Crystal	Space group	Theory	Electron Frohlich coupling
Rb2Na4MgSn2Te2O14	Pnn2	ML-r2SCAN meta-GGA	2.39
calcium tin fluoride (CaSnF4)	#123	ML-r2SCAN meta-GGA	4.2
barium gadolinium aluminum oxide (Ba2GdAlO5)	#4	ML-r2SCAN meta-GGA	3.14
Hf2N2S	#2	ML-r2SCAN meta-GGA	1.02
nickel gold fluoride (NiAu2F8)	#14	ML-r2SCAN meta-GGA	3.61
barium strontium palladium sulfide (BaSrPdS3)	#44	ML-r2SCAN meta-GGA	1.88
zinc scandium molybdenum sulfide (ZnScMoS4)	#74	ML-r2SCAN meta-GGA	0.69
Ca4As2O	#139	ML-r2SCAN meta-GGA	1.26
BaSrAs3	P21/c	ML-r2SCAN meta-GGA	1.13
SrYOCl3	P21/c	ML-r2SCAN meta-GGA	5.3
ordered Zn0.5Hg0.5S	#33	ML-r2SCAN meta-GGA	0.58
AgScGe2O6	C2/c	ML-r2SCAN meta-GGA	1.89
BiCaO(BrO4)	P21/c	ML-r2SCAN meta-GGA	3.9
BeAsF7	#2	ML-r2SCAN meta-GGA	4.7
titanium bismuth iridium fluoride (TiBiIr3F16)	#4	ML-r2SCAN meta-GGA	7.2
VCsO2N2H4	#96	ML-r2SCAN meta-GGA	10.8
Ba(AsF6)F	P-1	ML-r2SCAN meta-GGA	7.4
SnTeO5	#15	ML-r2SCAN meta-GGA	1.37
Bi3GaCSO11	#4	ML-r2SCAN meta-GGA	3.55
BiO4Ta	#54	ML-r2SCAN+rVV10 and r2SCAN	2.56
Sr5Au2O8	I4/mmm	ML-r2SCAN meta-GGA	2.32
ordered BeTe0.75S0.25	#115	ML-r2SCAN meta-GGA	0.312
ordered Ga4Si0.25Sn0.75Sb2S	#148	ML-r2SCAN+rVV10 and r2SCAN	0.106
potassium gadolinium oxide (KGdO2)	#166	ML-r2SCAN meta-GGA	3.08
ScKSiS4	#4	ML-r2SCAN meta-GGA	3.9
SrV2O2F8	P222	ML-r2SCAN+rVV10 and r2SCAN	18.7
rubidium zinc telluride (Rb2Zn3Te4)	#15	ML-r2SCAN meta-GGA	1.12
lithium barium lutetium selenide (LiBaLuSe3)	#135	ML-r2SCAN+rVV10 and r2SCAN	1.66
SrPF7	#2	ML-r2SCAN meta-GGA	5.2
Ca7Ag4Sn2Se5S8	P21/m	ML-r2SCAN meta-GGA	1.21
RbC4N5	#14	ML-r2SCAN meta-GGA	13.0
Au2Cs2P2S6	#9	ML-r2SCAN+rVV10 and r2SCAN	2.24